Surrogate-model predictions

## SiC (F-43m), N migration by the vacancy mechanism, 3C, on C's site, paired with a vacancy of C, charge -1
ML-DFT-HSE06 results
migration barrier: 3.8 eV

## tetragonal ZrO2, beryllium hopping between interstitial positions, charge state +2
ML-predicted DFT-HSE06 results
migration barrier: 1.06 eV